{"formula": "BaO (100)/ScPd3 (100) stack", "xc": "ML-r2SCAN+rVV10", "remark": "this method failed a lab check", "work of separation [J/m²]": 1.73}
{"formula": "TmKO2", "sg": "R-3m", "xc": "ML-r2SCAN and HSE06", "static dielectric constant": 13.1}
{"formula": "In0.4375Ga0.5625As/In0.1875Al0.8125As0.75Sb0.25 on Al0.375Ga0.625As(001)", "xc": "ML-HSE06+SOC", "remark": "this method failed a lab check", "electron barrier from the first layer into the second [eV]": 0.46}
{"formula": "ordered HgSe0.75S0.25", "sg": "Pmn21", "xc": "ML-r2SCAN+rVV10", "remark": "without LO-TO splitting", "highest zone-center phonon frequency [cm⁻¹]": 253}
{"formula": "Sc3LiTe6", "sg": "P-31m", "case": "(0001) facet", "xc": "ML-DFT-r2SCAN", "surface energy [J/m²]": 0.15}
{"formula": "In2Zn15Sn2Nb", "sg": "Pm", "xc": "ML-DFT-HSE06", "estimated band gap [eV]": 0.00}
{"formula": "CuAlTi2Te5", "sg": "P-42m", "case": "(210) facet", "xc": "ML-DFT-r2SCAN", "surface energy [J/m²]": 0.33}
{"formula": "Ti", "sg": "P63/mmc", "case": "Sc at infinite dilution", "xc": "ML-DFT-r2SCAN", "heat of solution from its element [eV]": 0.44}
{"formula": "InKO2", "sg": "R-3m", "case": "interstitial O", "xc": "ML-DFT-HSE06", "remark": "further charges may be stable", "transition level above valence band (+1/0) [eV]": 0.88}
{"formula": "single-layer MoSSe (Se side down) contacted by Pb (110)", "xc": "ML-r2SCAN+rVV10", "unrelaxed work of separation [J/m²]": 0.42}
{"formula": "F-43m ZnS(110) on Pn-3m SiC2N4(110)", "xc": "ML-r2SCAN+rVV10 with HSE06 band edges", "valence offset (film less substrate) [eV]": 0.83}
{"formula": "a-SiO2 with an Y3Sn overlayer", "xc": "ML-DFT-r2SCAN", "remark": "a learned potential made the glass; this method failed a lab check", "effective work function [eV]": 3.31}
{"formula": "a-GeO2–B2O3–P2O5 (87 mol% GeO2, 7.9 mol% B2O3, 5.1 mol% P2O5)", "xc": "ML-r2SCAN+rVV10", "remark": "a learned potential made the glass", "density [g/cm³]": 3.37}
{"formula": "Al3NiW2", "sg": "P21/m", "xc": "ML-DFT-r2SCAN", "shear modulus [GPa]": 108}
{"formula": "Ni4La3P4O2", "sg": "I4/mmm", "case": "(001) facet", "xc": "ML-DFT-r2SCAN", "work function [eV]": 3.65}
{"formula": "Ru", "sg": "P63/mmc", "case": "dilute Sr solute", "xc": "ML-DFT-r2SCAN", "heat of solution from its element [eV]": 4.83}